Surrogate-model predictions for real and hypothetical materials:

With ML-r2SCAN with HSE06 band edges, we obtain for a film of Fe₃Si on Si(001), with Ga segregated at the interface (remark: this method failed a lab check) an n-type barrier height of 0.53 eV.